Estimates, from a fitted model

For each compound: ML-estimated lattice constant a [Å]; ML-estimated thermal conductivity [W/(m K)]; ML-estimated bulk modulus [GPa]
P-3m1 BaHoAgAs2 is 4.530 1.6 56
P-6m2 BaPdSb is 4.578 14 56
ScGe2Al1.8B0.2 (No. 129) is 4.098 26 82
V1.42Mo1.58Si (No. 223) is 6.35 23 234
Rb(NiS)2 (No. 139) is 3.833 4.1 40.3
RuRe2O6 (No. 136) is 4.551 13 275
R-3m LaH2Br is 4.069 3.7 36.7
Rh8SbGe2 (No. 166) is 5.412 10 218